Estimates, from a fitted model

The reference value for the ML-estimated elastic constant C44 of Ga4Co is 85 gigapascals.
The reference value for the ML-estimated elastic constant C44 of Y0.15Bi0.85CO3 is 28.1 gigapascals.